hexagonal Ga2AlSe2S2 (space group P6_3/mmc) (at T = 300 K) was studied in ML-r2SCAN meta-GGA, where its C_V per unit volume equals 1.63 MJ/(m³ K). tetragonal Cu2GeTe4 (space group I-4) was studied in ML-HSE06 hybrid DFT, where its volume equals 28.3 Å3/atom. Within ML-r2SCAN meta-GGA, monoclinic Ca7Sc2TlVO13 (space group Cc) is found to have a phonon free energy F_ph(600 K) of -64 meV per atom. Sn2PtO4 (space group Pbam) was studied in ML-r2SCAN meta-GGA, where its net magnetization equals 0.000 μB per atom. Within ML-r2SCAN meta-GGA, hexagonal Mg4RhIrSi2 (space group P-6m2) is found to have an ε″ (interband, 3 eV) of 10.1. Within ML-r2SCAN meta-GGA, tetragonal ordered Ta0.5Nb2.5Ir (space group P-4m2) is found to have a Fermi velocity v_F (rms) of 4.72 ×10⁵ m/s. tetragonal Pt12GaAs3 (space group P4/mmm) was studied in ML-r2SCAN meta-GGA, where its plasma frequency along the direction where it is lowest equals 2.34 eV. triclinic Y3Zn2Co3B2Ru5 (space group P1) was studied in ML-r2SCAN meta-GGA, where its ε″ (interband, 1.5 eV) equals 28.1. orthorhombic Ca2BaP2 (space group Pbcn) was studied in ML-r2SCAN shifted to the HSE06 gap, where its optical constant n at 589 nm equals 3.09. Within ML-r2SCAN+rVV10, orthorhombic RbLaZnTe3 (space group Cmcm) is found to have an estimated smallest direct band-gap energy E_g,dir of 1.91 eV. Within ML-r2SCAN+rVV10 shifted to the HSE06 gap, CdGaSbS (space group R3m) is found to have a refractive index n (λ → ∞) of 2.97. Within ML-r2SCAN+rVV10, orthorhombic CaSrMgAsP (space group Cmc2_1) (at T = 300 K) is found to have a median lifetime of heat-carrying phonons of 12.2 ps. rhombohedral CrInO3 (space group R-3c) was studied in ML-r2SCAN+U, where its phonon free energy F_ph(1000 K) equals -198 meV per atom. Within ML-r2SCAN meta-GGA, orthorhombic Sr4Ir2Sc (space group Pnma) is found to have a N(E_F) with SOC of 0.498 per eV per atom. tetragonal TmVSb (space group I4/mmm) was studied in ML-r2SCAN meta-GGA (remark: probably metallic, and in good metals electrons carry most of the heat), where its κ_L,min equals 0.630 W/(m·K). rhombohedral HfBi2Mo2 (space group R-3m) was studied in ML-r2SCAN meta-GGA, where its largest intraband plasma frequency equals 4.43 eV. Within ML-r2SCAN+rVV10, amorphous Al33Hf30La30Ni7 oxide (remark: a learned potential made the glass) is found to have a mean cationic coordination number ⟨CN⟩ of 5.79. Within ML-r2SCAN meta-GGA, rhombohedral Y2InO3Al4 (space group R-3m) is found to have a bulk modulus of 90 GPa. Within ML-r2SCAN meta-GGA, monoclinic Na7Sb9TeP14S47 (space group P2_1) (at T = 300 K) is found to have a median lifetime of heat-carrying phonons of 8.5 ps. Al7InPo4Se8 (space group I41md) was studied in ML-r2SCAN with spin–orbit coupling, where its conduction band spin splitting parameter α_c equals 0.3697 eV Å. trigonal Cu3In2GaO6 (space group P321) was studied in ML-r2SCAN+U, where its κ_L,min equals 1.10 W/(m·K). cubic ScHfPtZn (space group F-43m) was studied in ML-r2SCAN meta-GGA, where its Fermi-level density of states equals 0.606 per eV per atom. Within ML-r2SCAN+rVV10, Fd-3m Ge(100) on Pbca HfO2(001), fit 2 is found to have an interfacial dipole shift of 0.08 eV. non-crystalline Hf-doped Y2O3 (5 cation % Hf) was studied in ML-r2SCAN with HSE06's shift (remark: a learned potential made the glass; this method failed a lab check), where its index of refraction (n) for 633 nm light equals 1.991.